Machine-learning estimates for possibly hypothetical materials (not simulated directly):

Crystal; Symmetry; System; Functional; Remark; Result
CeO2; No. 14; native O interstitial (O_i); ML-DD-RSH-CAM; further charges may be stable; E(+1/0) - E_VBM 1.45 eV
Fm-3m Fe3Si(110) on P63/mmc MoS2(0001); -; -; ML-r²SCAN+rVV10 with HSE06 band edges; this method failed a lab check; electron injection barrier 0.63 eV
CdSe/In0.6875Al0.3125As0.625P0.375 interface, strained to InP (110); -; -; ML-HSE06+SOC; this method failed a lab check; conduction band offset Ec(In0.6875Al0.3125As0.625P0.375) − Ec(CdSe) 0.46 eV
monolayer WSi2N4 on Nb(110); -; -; ML-r²SCAN+rVV10; -; work of separation without relaxation 0.46 J/m²
MgNiCoF6; No. 163; -; ML-HSE06 hybrid DFT; -; predicted Eg 5.19 eV
ScGaN2; No. 122; -; ML-r2SCAN meta-GGA; -; E_f -1.19 eV atom⁻¹
Se41Ge33Hf26 glass; -; -; ML-r²SCAN with HSE06's shift; "a learned potential made the glass; this method failed a lab check"; predicted Eg (Tauc) 1.60 eV
Ba4Sr4YMg14Ti2In7; No. 41; -; ML-r2SCAN meta-GGA; -; ωp 1.76 eV
Bi(YF4)3; No. 176; -; ML-r2SCAN meta-GGA; -; G 47.1 GPa
K2CdTiSe4; No. 121; -; ML-DD-r²SCANH with spin-orbit coupling; -; predicted Eg 3.19 eV
La5Si3 on O-terminated diamond(001); -; -; ML-r²SCAN with HSE06 band edges; this method failed a lab check; electron injection barrier 3.64 eV
β-Al0.75In0.25GaO3/β-Al0.5Ga1.5O3 interface, strained to β-Al1.25In0.25Ga0.5O3 (010); -; -; an ML model of a dielectric-dependent hybrid+SOC; this method failed a lab check; valence band offset Ev(β-Al0.75In0.25GaO3) − Ev(β-Al0.5Ga1.5O3) -0.03 eV
CoIrGa2; No. 123; -; ML-r2SCAN meta-GGA; -; G 82 GPa
non-crystalline silicon titanium yttrium oxynitride (Ti/(Si+Ti+Y) = 0.31, Y/(Si+Ti+Y) = 0.07, N/(N+O) = 0.1); -; -; ML-r2SCAN meta-GGA; a learned potential made the glass; predicted band gap including tail states 2.56 eV
Ta2GeSe2As4(001) surface; No. 8; -; ML-r²SCAN+rVV10; -; surface energy σ 0.50 J/m²
P-6m2 MoP(10-10) on I4/mmm Bi2O2Te(101); -; -; ML-r²SCAN+rVV10; this method failed a lab check; work of separation 0.64 J/m²